Hf2V3PO14 (I41md) (at 300 K) was studied in ML-r2SCAN+U, where its median free path (heat carriers) equals 4 nm.
trigonal AlSiS₃ (P3̄1m) (at a temperature of 300 K) was studied in ML-r2SCAN+rVV10, where its median free path (heat carriers) equals 65 nm.
Within ML-r²SCAN, triclinic ordered Ba₀.₇₅Ca₂.₂₅Al₀.₅Ga₀.₅O₄F (P1) (at a temperature of 300 K) is found to have a median free path (heat carriers) of 21 nm.
YCr2CoP4O16 (P21) (at 300 K) was studied in ML-r2SCAN+U, where its median free path (heat carriers) equals 22 nm.
hexagonal V₄Ag₂ZnO₁₂ (P6₃/mmc) (at a temperature of 300 K) was studied in ML-r²SCAN, where its median free path (heat carriers) equals 3.0 nm.
orthorhombic Al₃CoO₄F₄ (Pmm2) (at a temperature of 300 K) was studied in ML-r2SCAN+U, where its median free path (heat carriers) equals 37 nm.
tetragonal CoRbF₃ (P4̄2₁m) (at a temperature of 300 K) was studied in ML-r2SCAN+U, where its median free path (heat carriers) equals 9 nm.
Within ML-r²SCAN, monoclinic AlCaH₅ (P2₁/c) (at a temperature of 300 K) is found to have a median free path (heat carriers) of 31 nm.
Within ML-r2SCAN+rVV10, monoclinic Sb₂S₃ (P2₁/c) (at a temperature of 300 K) is found to have a median free path (heat carriers) of 25 nm.
Within ML-r²SCAN, monoclinic BiNa₅O₅ (C2/m) (at a temperature of 300 K) is found to have a median free path (heat carriers) of 22 nm.
Within ML-r2SCAN+U, trigonal VCoAsO₆ (P3̄1c) (at a temperature of 300 K) is found to have a median free path (heat carriers) of 28 nm.
trigonal InGeSe₃ (P3̄1m) (at a temperature of 300 K) was studied in ML-r2SCAN+rVV10, where its median free path (heat carriers) equals 57 nm.
Within ML-r²SCAN, Ra2ZrO4 (P21/c) (at 300 K) is found to have a median free path (heat carriers) of 9 nm.
Within ML-r²SCAN, hexagonal AgAcO₂ (P6₃/mmc) (at a temperature of 300 K) is found to have a median free path (heat carriers) of 102 nm.
Within ML-r2SCAN+rVV10, monoclinic Zn₂HgSe₃ (Cc) (at a temperature of 300 K) is found to have a median free path (heat carriers) of 34 nm.
Within ML-r²SCAN, rhombohedral Sn₃WV₆S₂₄ (R3) (at a temperature of 300 K) is found to have a median free path (heat carriers) of 29 nm.
tetragonal CaPb₄O₅ (I4/m) (at a temperature of 300 K) was studied in ML-r²SCAN, where its median free path (heat carriers) equals 21 nm.
tetragonal Zr₂Ac₂O₅S₂ (I4/mmm) (at a temperature of 300 K) was studied in ML-r²SCAN, where its median free path (heat carriers) equals 50 nm.
Within ML-r2SCAN+rVV10, orthorhombic Ag₃Bi₂CsTe₅ (Cmcm) (at a temperature of 300 K) is found to have a median free path (heat carriers) of 9 nm.
LaAcGaN3 (C2/c) (at 300 K) was studied in ML-r²SCAN, where its median free path (heat carriers) equals 25 nm.
Within ML-r²SCAN, tetragonal Rb₂CN₂ (I4/m) (at a temperature of 300 K) is found to have a median free path (heat carriers) of 8 nm.
Sn2CrO4Cl (Pbcm) (at 300 K) was studied in ML-r2SCAN+U, where its median free path (heat carriers) equals 22 nm.
tetragonal InMnYO₅ (P4/nmm) (at a temperature of 300 K) was studied in ML-r2SCAN+U, where its median free path (heat carriers) equals 15 nm.
Rb3AlO3 (C2/m) (at 300 K) was studied in ML-r²SCAN, where its median free path (heat carriers) equals 5 nm.